amorphous Sr64Si36 oxynitride with 21% N; an ML model of a learned potential; density: 4.0 g/cm³
CoRh2Se4 (211) surface [Fd-3m]; ML-r2SCAN+rVV10; surface energy: 1.2 J/m²
Ba3As2O8 [R-3m]; ML-r²SCAN; static permittivity: 17
C10H6Br2O2 [P21/c], (10-1) surface, from the bulk band edges; ML-HSE; ionization potential: 6.2 eV
In0.375Al0.625N/In0.1875Al0.8125N on Al0.1875Ga0.8125N(10−10); ML-HSE06+SOC (remark: this method failed a lab check); hole barrier from the first layer into the second: 0.3 eV
rhombohedral AgScO2 (0001) on D03 Fe3Al (100); ML-r2SCAN+rVV10 (remark: this method failed a lab check); work of separation: 2.5 J/m²
non-crystalline Sb22Se26Zr52; ML-r2SCAN with HSE06's shift (remark: a learned potential made the glass; this method failed a lab check); estimated Tauc gap: 2.2 eV
MnSnTe2 [P-4m2]; ML-r²SCAN (remark: without LO-TO splitting); top optical phonon: 174 cm⁻¹